Surrogate-model predictions

[ML-predicted r2SCAN+rVV10] trigonal NiTe2(0001) on a rhombohedral NaErS2(10-11) substrate (remark: this method failed a lab check: work of separation): ideal work of separation (W_sep) = 0.41 J/m2
[ML-predicted r2SCAN+rVV10] P-6m2 WN(10-10) on Pm-3m KMgF3(110) (remark: this method failed a lab check: work of separation): ideal work of separation (W_sep) = 0.65 J/m2
[ML-predicted r2SCAN+rVV10] interface between Ba(110) and CaTiO3(001) (remark: this method failed a lab check: a work of adhesion's change between two substrates): separation work = 1.13 J/m2
[ML-predicted r2SCAN+rVV10] orthorhombic ZrSi2(010) on a monoclinic Pt6Si5(001) substrate: ideal work of separation (W_sep) = 3.49 J/m2
[ML-predicted r2SCAN+rVV10] rhombohedral MoB2(10-14) on an orthorhombic SnS(100) substrate (remark: this method failed a lab check: work of separation): ideal work of separation (W_sep) = 0.93 J/m2
[ML-predicted r2SCAN+rVV10] hexagonal Ru(0001) on an orthorhombic Cr3C2(100) substrate: ideal work of separation (W_sep) = 5.36 J/m2
[ML-predicted r2SCAN+rVV10] tetragonal SrGa4(112) on a cubic Na(110) substrate: ideal work of separation (W_sep) = 0.88 J/m2
[ML-predicted r2SCAN+rVV10] cubic RhSi(110) on an orthorhombic NdScO3(100) substrate (remark: this method failed a lab check: work of separation): ideal work of separation (W_sep) = 1.55 J/m2
[ML-predicted r2SCAN+rVV10] cubic Ag(111) on a cubic MgSc2S4(100) substrate (remark: this method failed a lab check: work of separation): ideal work of separation (W_sep) = 0.77 J/m2
[ML-predicted r2SCAN+rVV10] cubic LaCd(100) on a cubic CdTe(110) substrate (remark: this method failed a lab check: work of separation): ideal work of separation (W_sep) = 1.72 J/m2
[ML-predicted r2SCAN+rVV10] rhombohedral HgIn(11-20) on a hexagonal WC(10-10) substrate: ideal work of separation (W_sep) = 1.66 J/m2
[ML-predicted r2SCAN+rVV10] cubic Yb(100) on a hexagonal AlB2(10-12) substrate: ideal work of separation (W_sep) = 2.54 J/m2